ThSeS [P4/nmm, No. 129] by ML-DFT (r2SCAN) -> electron density of states mass 0.5 m_e
RaZr(PO4)2 [C2/m] by ML-DFT (r2SCAN) -> electron density of states mass 3 m_e
C5H6CuPO3 [P21, No. 4] by ML-r²SCAN+rVV10 -> electron density of states mass 5 m_e
ErP5O14 [C2/c] by ML-DFT (r2SCAN) -> electron density of states mass 0.5 m_e
LaAlS2 [P63/mmc, No. 194] by ML-r²SCAN+rVV10 -> electron density of states mass 1.3 m_e
NaLiC2O4·8H2O [P-1] by ML-r²SCAN+rVV10 -> electron density of states mass 0.8 m_e
C16H12N2O3 [P-1, No. 2] by ML-r²SCAN+rVV10 -> electron density of states mass 7 m_e
MgOsF6 [R-3, No. 148] by ML-r²SCAN+U -> electron density of states mass 21 m_e
C14H9F3Rh3 [P-1, No. 2] by ML-r²SCAN+rVV10 -> electron density of states mass 5 m_e
SnCoSe2 [Pmc21] by ML-r²SCAN+rVV10 -> electron density of states mass 2.2 m_e
Sr3SiC2O4 [Pnma, No. 62] by ML-DFT (r2SCAN) -> electron density of states mass 3 m_e
KPoI3 [Pnma, No. 62] by ML-r²SCAN+rVV10 -> electron density of states mass 1.9 m_e
C8H13BrN2O4Pd [P21/m, No. 11] by ML-r²SCAN+rVV10 -> electron density of states mass 13 m_e
UHBr6 [P-1, No. 2] by ML-r²SCAN+rVV10 -> electron density of states mass 14 m_e
HfSn(GaO3)2 [R-3, No. 148] by ML-DFT (r2SCAN) -> electron density of states mass 1.3 m_e
Cs2ZrCl4F2 [P-1, No. 2] by ML-r²SCAN+rVV10 -> electron density of states mass 7 m_e
Tl2AgPaSe4 [P2/m, No. 10] by ML-r²SCAN+rVV10 -> electron density of states mass 7 m_e
C13H16N2O9 [P21] by ML-r²SCAN+rVV10 -> electron density of states mass 10 m_e
Na3PoF7 [Cm, No. 8] by ML-DFT (r2SCAN) -> electron density of states mass 3 m_e
EuYMg3B7F32 [P-1, No. 2] by ML-r²SCAN+rVV10 -> electron density of states mass 3 m_e
Li5AuO2Se [P4/mmm, No. 123] by ML-DFT (r2SCAN) -> electron density of states mass 1.1 m_e
NpAl3H7Se2S2 [C2/m, No. 12] by ML-r²SCAN+rVV10 -> electron density of states mass 8 m_e
CaIn2Te4 [P4/nbm, No. 125] by ML-r²SCAN+rVV10 -> electron density of states mass 0.27 m_e
Sb4H7ON [P-1, No. 2] by ML-r²SCAN+rVV10 -> electron density of states mass 1.3 m_e
LiNd2AgO2S2 [P-4m2, No. 115] by ML-DFT (r2SCAN) -> electron density of states mass 0.4 m_e
CsNaSnBr6 [P3m1] by ML-r²SCAN+rVV10 -> electron density of states mass 1.0 m_e
Ti2As2O7 [Fd-3m, No. 227] by ML-r²SCAN+U -> electron density of states mass 5 m_e
SnAuBS4 [P21, No. 4] by ML-r²SCAN+rVV10 -> electron density of states mass 1.0 m_e
Rb2ZnSiH6 [P63mc, No. 186] by ML-DFT (r2SCAN) -> electron density of states mass 1.9 m_e
KCuCrF6 [P2/m] by ML-r²SCAN+U -> electron density of states mass 14 m_e
Na2PbCl2F4 [I4/mmm, No. 139] by ML-r²SCAN+rVV10 -> electron density of states mass 0.8 m_e
C12H12Cl2P2O3 [P-1, No. 2] by ML-r²SCAN+rVV10 -> electron density of states mass 7 m_e